Formula  Theory  Remark  Threshold shift [V]
amorphous SiO2/HfO2 with an oxide layer of 50% B and 50% Po  ML-DFT (r2SCAN)  a learned potential made the glass; this method failed a lab check; the HfO2 is largely crystalline  -0.867
amorphous SiO2/HfO2 with an oxide layer of Tl, at 10.9×10¹⁴ cations/cm²  ML-DFT (r2SCAN)  a learned potential made the glass; this method failed a lab check; the HfO2 is largely crystalline  -1.157
a-SiO₂/(Ce,Sm)Ox/a-HfO₂ (Ce:Sm = 75:25 in the interlayer)  ML-DFT (r2SCAN)  a learned potential made the glass; this method failed a lab check; the HfO2 is largely crystalline  -0.476
amorphous SiO2/HfO2 with an oxide layer of 50% Mg and 50% Lu  ML-DFT (r2SCAN)  a learned potential made the glass; this method failed a lab check; the HfO2 is largely crystalline  -0.283